Surrogate-model predictions

wurtzite AlN [P6_3mc, no. 186], N_Al-V_Al by ML-estimated HSE06 (remark: shallow levels aren't counted) → E_CBM - E(1-/2-) 2.61 eV
wurtzite GaN [P63mc], Ca on Ga's site next to Sr on Ga's site by ML-estimated HSE06 (remark: shallow levels aren't counted) → E(1-/2-) - E_VBM 1.31 eV